1. Na₄Fe₄SeS₇ (C2/c, no. 15): ML-DFT-HSE06 ε∞ 5.4
2. UO₂(SeO₄) (P1̄, no. 2): ML-DFT-r2SCAN ε∞ 3.4
3. NaLi₃Cu₄O₈ (C2, no. 5): ML-HSE06, on the structure from r²SCAN+U ε∞ 5.6
4. Ti₃N₄ (I4/mcm, no. 140): ML-DFT-r2SCAN r2SCAN electronic dielectric constant 14
5. Cd4O3(OH)2 (P-3m1): ML-DFT-HSE06 ε∞ 4.1
6. CuSc₂S₄O₁₆ (P1̄, no. 2): ML-DFT-HSE06 ε∞ 2.7
7. Ti₂Ga₂Bi₂S₅O₅ (Pnma, no. 62): ML-DFT-r2SCAN r2SCAN electronic dielectric constant 7.7
8. CdZrO₃ (R3̄, no. 148): ML-DFT-HSE06 ε∞ 4.1